As a reference point, Zr₀.₅₃Hf₀.₄₇C₀.₈₂ has an ML-estimated Young's modulus of 320 GPa.
Importantly, the ML-estimated Young's modulus of LaAl₀.₄₂Rh₄.₅₈ is 170 GPa.